# Learned estimates of DFT results for known or invented materials (not calculations)

crystal & method & W$_{ad}$ (unrelaxed) [J/m^2] \\
\hline
VS$_{2}$/ZrS$_{3}$ monolayer contact & ML-r²SCAN+rVV10 & 0.29 \\